A fitted model's guesses for known or invented materials:

When P-3m1 La2O3(01-11) grown on Pmn21 AgCu2PS4(010) is calculated with ML-r2SCAN+rVV10 (remark: this method failed a lab check), the separation work is 0.7 J m-2.